Machine-learning estimates, not calculations

{"formula": "Co2Si-type Ni2Si(101)/Os(0001) interface", "xc": "estimated r2SCAN+rVV10", "remark": "this method has passed no lab check, and failed one on pairs that react", "work of separation [J m⁻²]": 4.8}
{"formula": "Ag(110) [Fm-3m]/SrSnO3(001) [Pnma] interface", "xc": "estimated r2SCAN+rVV10", "remark": "this method failed a lab check: work of separation", "work of separation [J m⁻²]": 1.1}